Estimates for ideal, clean interfaces

Al(111) on CdF2(110) (fluorite structure) by ML-estimated r²SCAN+rVV10 (remark: this method failed a lab check: a work of adhesion's change between two substrates) -> reversible work per unit area to separate the interface into two free surfaces 1.43 J/m²
PtIn2(111) (Fm-3m) on a TaB(111) (Cmcm) substrate by ML-estimated r²SCAN+rVV10 -> work per unit area to separate the interface into two free surfaces 2.37 J/m²
N-terminated Ti3AlN(001) with a Ti(0001) overlayer by ML-estimated r²SCAN+rVV10 (remark: this method has passed no lab check, and failed one on pairs that react) -> reversible work per unit area to separate the interface into two free surfaces 3.83 J/m²
Pm-3m TmMg(110) on Fd-3m Si(100) by ML-estimated r²SCAN+rVV10 (remark: this method failed a lab check: work of separation) -> work per unit area to separate the interface into two free surfaces 2.76 J/m²
P4/mmm TaRu(110) on Fd-3m C(111) by ML-estimated r²SCAN+rVV10 (remark: this method failed a lab check: work of separation) -> work per unit area to separate the interface into two free surfaces 6.1 J/m²
R-3m LiCoO2(0001) on P42/m La2Pd2O5(110) by ML-estimated r²SCAN+rVV10 -> work per unit area to separate the interface into two free surfaces 1.48 J/m²
TiC(100) (Fm-3m) on a WP2(021) (Cmc21) substrate by ML-estimated r²SCAN+rVV10 -> work per unit area to separate the interface into two free surfaces 1.63 J/m²
YPt2(100) (Fd-3m) on a TiH2(101) (I4/mmm) substrate by ML-estimated r²SCAN+rVV10 -> work per unit area to separate the interface into two free surfaces 2.46 J/m²
Rh(110) (Fm-3m) on a PbTe(111) (Fm-3m) substrate by ML-estimated r²SCAN+rVV10 (remark: this method failed a lab check: work of separation) -> work per unit area to separate the interface into two free surfaces 2.05 J/m²
Im-3m W(100) on F-43m ZrCoBi(100) by ML-estimated r²SCAN+rVV10 (remark: this method failed a lab check: work of separation) -> work per unit area to separate the interface into two free surfaces 3.69 J/m²
MgGeP2(110) (I-42d) on a CuAlSe2(110) (I-42d) substrate by ML-estimated r²SCAN+rVV10 -> work per unit area to separate the interface into two free surfaces 1.49 J/m²
Hf3Si2(100) (P4/mbm) on a Fe(100) (Im-3m) substrate by ML-estimated r²SCAN+rVV10 -> work per unit area to separate the interface into two free surfaces 3.84 J/m²
Ag2F(01-11) (P-3m1) on a VH2(110) (Fm-3m) substrate by ML-estimated r²SCAN+rVV10 -> work per unit area to separate the interface into two free surfaces 2.22 J/m²
WSi2(101) (I4/mmm) on a Pt(100) (Fm-3m) substrate by ML-estimated r²SCAN+rVV10 -> work per unit area to separate the interface into two free surfaces 4.85 J/m²
ZnTe(110) (F-43m) on a Lu2Sn2O7(110) (Fd-3m) substrate by ML-estimated r²SCAN+rVV10 -> work per unit area to separate the interface into two free surfaces 0.48 J/m²
Mo3Ga(100) (Pm-3n) on a Sr2NI(0001) (R-3m) substrate by ML-estimated r²SCAN+rVV10 (remark: this method failed a lab check: work of separation) -> work per unit area to separate the interface into two free surfaces 0.59 J/m²
VB(010) (Cmcm) on a VNi3(112) (I4/mmm) substrate by ML-estimated r²SCAN+rVV10 -> work per unit area to separate the interface into two free surfaces 5.95 J/m²
Pm-3m BaMoO3(100) on Pm-3m NiAl(110) by ML-estimated r²SCAN+rVV10 -> work per unit area to separate the interface into two free surfaces 1.97 J/m²
P63/mmc Ti3SiC2(0001) on P-3m1 Ta2C(0001) by ML-estimated r²SCAN+rVV10 -> work per unit area to separate the interface into two free surfaces 6.07 J/m²
Zr5Si3(10-10) (P63/mcm) on a SrTl(100) (Pm-3m) substrate by ML-estimated r²SCAN+rVV10 -> work per unit area to separate the interface into two free surfaces 2.37 J/m²
Sc5Si3(10-10) (P63/mcm) on a SrNbO3(100) (Pnma) substrate by ML-estimated r²SCAN+rVV10 -> work per unit area to separate the interface into two free surfaces 2.24 J/m²
PrAlO3(10-14) (R-3c) on a RbI(100) (Fm-3m) substrate by ML-estimated r²SCAN+rVV10 -> work per unit area to separate the interface into two free surfaces 0.33 J/m²
CoPt(100) (P4/mmm) on a CaSnO3(010) (Pnma) substrate by ML-estimated r²SCAN+rVV10 (remark: this method failed a lab check: work of separation) -> work per unit area to separate the interface into two free surfaces 2.06 J/m²
SrHg(111) (Pm-3m) on a SrTiO3(110) (Pm-3m) substrate by ML-estimated r²SCAN+rVV10 (remark: this method failed a lab check: work of separation) -> work per unit area to separate the interface into two free surfaces 1 J/m²
VB2(10-12) (P6/mmm) on a TlInSe2(211) (I4/mcm) substrate by ML-estimated r²SCAN+rVV10 (remark: this method failed a lab check: work of separation) -> work per unit area to separate the interface into two free surfaces 1.89 J/m²
Ce(001) on TiO2(110) (rutile structure) by ML-estimated r²SCAN+rVV10 (remark: this method failed a lab check: a work of adhesion's change between two substrates) -> reversible work per unit area to separate the interface into two free surfaces 2.82 J/m²
Cd(0001) on W2B(101) (CuAl2 structure) by ML-estimated r²SCAN+rVV10 (remark: this method has passed no lab check, and failed one on pairs that react) -> reversible work per unit area to separate the interface into two free surfaces 2.45 J/m²
Zr3Te(101) (I-4) on a Sc3InN(111) (Pm-3m) substrate by ML-estimated r²SCAN+rVV10 -> work per unit area to separate the interface into two free surfaces 2.4 J/m²
TaAs2(20-1) (C2/m) on an Os(10-11) (P63/mmc) substrate by ML-estimated r²SCAN+rVV10 -> work per unit area to separate the interface into two free surfaces 3.74 J/m²
Pd3Sn(110) (Pm-3m) on a LaPt2(110) (Fd-3m) substrate by ML-estimated r²SCAN+rVV10 -> work per unit area to separate the interface into two free surfaces 3.56 J/m²
WSi2(110) (I4/mmm) on a Ni2In3(10-10) (P-3m1) substrate by ML-estimated r²SCAN+rVV10 -> work per unit area to separate the interface into two free surfaces 2.77 J/m²
K(100) (Im-3m) on a RbLaS2(0001) (R-3m) substrate by ML-estimated r²SCAN+rVV10 (remark: this method failed a lab check: work of separation) -> work per unit area to separate the interface into two free surfaces 0.47 J/m²